Learned estimates of DFT results for possibly hypothetical materials (not simulated directly)

crystal  space group  method  result
ordered Al0.75Ga0.25Sb  P-43m, No. 215  ML-r²SCAN+rVV10  Debye temperature of the mean phonon frequency 357 K
C20H20Cl2N4PtS4  P-1, No. 2  ML-r²SCAN+rVV10  cohesive energy with spin-orbit coupling 4.78 eV/atom
Li2SrCeF8  I-4  ML-DFT (r2SCAN)  elastic constant (C11) 100 GPa
InPdRhSm2  I41/amd, No. 141  ML-DFT (r2SCAN)  interband ε2 (3 eV) 13.2